# A fitted model's guesses for possibly hypothetical materials

ML-r²SCAN run on Ta2Sb4O15 (P21) finished: estimated least direct gap = 2.58 eV
ML-r²SCAN run on HfIn₂GaF₁₃ (C2/c) finished: estimated least direct gap = 5.57 eV
ML-HSE run on Ti₄Fe₄CoAgO₁₆ (P4/nmm) finished: estimated least direct gap = 2.44 eV
ML-HSE run on Ca₆GeF₁₆ (C2/c) finished: estimated least direct gap = 8.34 eV
ML-r2SCAN+rVV10 run on NH₄ScF₄ (Pnma) finished: estimated least direct gap = 7.23 eV
ML-r2SCAN+U run on TaMoO₄ (Cc) finished: estimated least direct gap = 1.74 eV
ML-r2SCAN+U run on BaVO₂ (R3) finished: estimated least direct gap = 1.23 eV
ML-HSE run on PSN (Pca21) finished: estimated least direct gap = 4.56 eV